Estimated by a model fitted to DFT

compound	symmetry	case	theory	remark	result
anatase (TiO2)	-	nearest-neighbour pair of La on the Ti sublattice and the H_i defect	surrogate HSE06	-	binding energy for all-neutral constituents 2.71 eV
Si3N4	P63/m	Pt_int [+2], β-phase	ML-estimated HSE06	-	migration barrier 0.69 eV
wurtzite GaN	-	B on Ga's site next to Te on N's site	surrogate HSE06	-	binding energy in the neutral charge state 1.21 eV
monoclinic Ga2O3	-	Mo substituting for Ga with a single Ca atom replacing Ga as its nearest neighbour	surrogate HSE06	-	binding energy (positive if they attract) (Ca_Ga(-1) + Mo_Ga(+1) → Ca_Ga–Mo_Ga(0)) 0.53 eV
θ-Al2O3	-	K interstitial beside Ti at an Al site	ML-predicted HSE06	-	association energy for Ti_Al(+1) + K_i(+1) → Ti_Al–K_i(+2) -0.4 eV
monoclinic HfO2	-	nearest-neighbor pair of an extra, interstitial Ni atom and a Nb_Hf substitution	ML-estimated HSE06	-	binding energy in the neutral charge state 0.41 eV
diamond cubic Si	-	nickel atom at an interstitial site beside a carbon interstitial	ML-estimated HSE06	shallow levels aren't counted	0/-1 ionization level above the VBM 0.98 eV
beta-SiC	-	nearest-neighbor pair of a Be atom occupying a Si site and Ag replacing a C atom	ML-estimated HSE06	shallow levels aren't counted	ε(+2/+1) above the valence band maximum 0.04 eV
α-quartz SiO2	P3221	Nb on Si's site next to Se on O's site	surrogate HSE06	shallow levels aren't counted	ε(+2/+1) referenced to the valence band edge 0.6 eV
h-BN	-	substitutional Si on the B sublattice next to a Cr atom at an interstitial site	ML-predicted HSE06	shallow levels aren't counted	thermodynamic charge transition level (+3/+2) from the valence band 0.71 eV
bulk 2H-WS2	-	Al at a site normally held by W with a single S vacancy as its nearest neighbour	ML-estimated HSE06	-	equilibrium binding energy at mid-gap 0.46 eV
monoclinic ZrO2	-	single W atom replacing Zr and the Ti-on-Zr substitution side by side	surrogate HSE06	shallow levels aren't counted	ε(+3/+2) referenced to the valence band edge 0.1 eV